ML-r2SCAN predicts that PbAs2O6 (space group C2/c) has a static dielectric constant of 15.
ML-r²SCAN and r²SCAN+rVV10 predicts that BeCu2GeTe4 (space group I-4) has a static dielectric constant of 15.
ML-r²SCAN and r²SCAN+rVV10 predicts that NaH6SeS6F (space group R3) has a static dielectric constant of 5.7.
ML-r2SCAN gives Sc2BaS4 (space group Pnma) a static dielectric constant of 17.